A fitted model's guesses for real and hypothetical materials:

IrTi4W5 (P4/mmm) / ML-r²SCAN / E_coh (SOC) 6.51 eV per atom
Ni2WSi (P4/mmm) / ML-r²SCAN / E_coh (SOC) 5.61 eV per atom